Calculated results with some random noise added

4H-SiC, beryllium–titanium complex (Be_{Si}–Ti_{Si}) | approximate DFT-HSE06 | binding energy (positive if they attract) (Be_Si(0) + Ti_Si(0) → Be_Si–Ti_Si(0)): 0 eV
wurtzite AlN (P63mc), Si on Al's site next to Zr on Al's site | approximate DFT-HSE06 (remark: the host may rearrange around Si_Al–Zr_Al(-1)) | transition level above valence band (0/-1): 5.55 eV
wurtzite GaN (P63mc), Sc on Ga's site next to interstitial N | approximate DFT-HSE06 | transition level above valence band (0/-1): 2.04 eV
CaF2 (Fm-3m), Ti migration by the vacancy mechanism, fluorite-type, on Ca's site, paired with a vacancy of Ca, charge 0 | approximate DFT-r2SCAN | migration barrier (in all three dimensions): 1.52 eV
2H-MoS2 (P63/mmc), Cl on S's site next to Cl on S's site | approximate DFT-HSE06 (remark: Cl_S–Cl_S(+2) has its parts in two layers) | transition level above valence band (+2/+1): 0.48 eV
beta-Ga2O3, germanium–germanium complex (Ge_{Ga}–Ge_{Ga}) | approximate DFT-HSE06 | binding energy (positive if they attract) (between neutral defects): -0.43 eV
LiTaO3 (R3c), N migration by the vacancy mechanism, rhombohedral, on O's site, paired with a vacancy of O, charge +1 | approximate DFT-HSE06 | migration barrier (within the (0 0 1) plane): 2.16 eV
monoclinic ZrO2 (P21/c), Ge on Zr's site next to N on O's site | approximate DFT-HSE06 | transition level above valence band (+1/-1): 1.64 eV
diamond cubic Si (Fd-3m), Bi on Si's site next to interstitial C | approximate DFT-HSE06 (remark: at or just beyond a band edge in HSE06) | transition level above valence band (+2/+1): -0.08 eV
wurtzite BeO, Pd_{i} migration, doubly positive | approximate DFT-r2SCAN | migration barrier (in all three dimensions): 0.82 eV
rutile SnO2, B_{i} migration, triply positive | approximate DFT-HSE06 | migration barrier (along [0 0 1]): 1.53 eV
corundum Al2O3, Ag_{i} migration, doubly positive, unpaired electrons: 1 | approximate DFT-r2SCAN | migration barrier (in all three dimensions): 2.34 eV
rhombohedral LaAlO3, fluorine–vacancy complex (F_{O}–Va_{La}) | approximate DFT-HSE06 | transition level above valence band (+2/+1): 0.26 eV
HfZrO4 (Pc), carbon–gallium complex (C_{O}–Ga_{Hf}), alloy in an ordered configuration | approximate DFT-HSE06 | binding energy (positive if they attract) (between neutral defects): 3.6 eV
CdTe (F-43m), Ni migration by the interstitial mechanism, zinc-blende, charge 0 | approximate DFT-r2SCAN (remark: The lowest form's or the saddle's largest moves, in the smaller cell and then in HSE06, add up to over 0.8 Å, so HSE06's value is less sure) | migration barrier (in all three dimensions): 0.11 eV
GaP (F-43m), Ca migration by the interstitial mechanism, zinc-blende, charge +2 | approximate DFT-HSE06 | migration barrier (in all three dimensions): 1.8 eV
2H-WSe2 (P63/mmc), selenium–tungsten divacancy (Va_{Se}–Va_{W}) | approximate DFT-HSE06 | binding energy (positive if they attract) (v_Se(0) + v_W(0) → v_Se–v_W(0)): 1.91 eV
Cu2O (Pn-3m), Na on Cu's site next to Zn on Cu's site | approximate DFT-HSE06 | binding energy (positive if they attract) (between neutral defects): -0.3 eV
wurtzite ZnO, vacancy-assisted diffusion of substitutional beryllium on zinc sites, doubly negative | approximate DFT-HSE06 | migration barrier (in all three dimensions): 1.96 eV
monoclinic HfO2 (P21/c), titanium dopant on a hafnium site (Ti_{Hf}) | approximate DFT-HSE06 | transition level above valence band (-1/-2): 5.22 eV
zincblende InP (F-43m), sulfur–vacancy complex (S_{P}–Va_{In}) | approximate DFT-HSE06 (remark: S_P–v_In can rearrange into a lower defect) | transition level above valence band (0/-1): 0.97 eV
β-Si3N4, magnesium–hydrogen complex (Mg_{Si}–H_{i}) | approximate DFT-HSE06 | binding energy (positive if they attract) (Mg_Si(-2) + H_i(+1) → Mg_Si–H_i(-1)): 2.19 eV
MgO (Fm-3m), C migration by the vacancy mechanism, rock-salt, on O's site, paired with a vacancy of O, charge 0, unpaired electrons: 2 | approximate DFT-r2SCAN (remark: If the spin changes on the way, to 0 unpaired electrons, the barrier in r2SCAN could be as low as 3.45 eV; If the spin changes on the way, to 0 unpaired electrons, the barrier in HSE06 could be as low as 3.22 eV) | migration barrier (in all three dimensions): 4.14 eV
zincblende GaAs, vacancy-assisted diffusion of substitutional aluminum on gallium sites, triply negative | approximate DFT-r2SCAN | migration barrier (in all three dimensions): 2.33 eV
SiGe (F-43m), La migration by the interstitial mechanism, ordered zinc-blende, charge +3 | approximate DFT-r2SCAN (remark: In r2SCAN, at the highest saddle, a mostly empty level lies below the host's valence edge, so the defect may not quite hold this charge there; At the highest saddle the closed shell isn't the lowest electronic state) | migration barrier (in all three dimensions): 1.64 eV
ZnS (F-43m), Pt migration by the interstitial mechanism, zinc-blende, charge 0 | approximate DFT-r2SCAN | migration barrier (in all three dimensions): 1.18 eV
alpha-quartz SiO2, fluorine–fluorine complex (F_{O}–F_{O}) | approximate DFT-HSE06 | transition level above valence band (0/-2): 7.4 eV
zincblende AlAs (F-43m), tellurium–hydrogen complex (Te_{As}–H_{i}) | approximate DFT-HSE06 (remark: Te_As–H_i(+2) is lower with its parts further apart) | transition level above valence band (+2/0): 0.66 eV
InGaZnO4 (P2/m), tungsten–zinc complex (W_{In}–Zn_{Ga}), alloy in an ordered configuration | approximate DFT-HSE06 | binding energy (positive if they attract) (W_In(+2) + Zn_Ga(-1) → W_In–Zn_Ga(+1)): 0.99 eV
Ag (Fm-3m), H migration by the interstitial mechanism, fcc | approximate DFT-r2SCAN | migration barrier (in all three dimensions): 0.06 eV
bixbyite In2O3 (Ia-3), F on O's site next to F on O's site | approximate DFT-HSE06 | binding energy (positive if they attract) (Fermi level at mid-gap): -0.16 eV
h-BN (P63/mmc), aluminum–vacancy complex (Al_{B}–Va_{B}) | approximate DFT-HSE06 (remark: Al_B–v_B(0) has rearranged away from the named sites; v_B can rearrange into a lower defect) | binding energy (positive if they attract) (Fermi level at mid-gap): 1.94 eV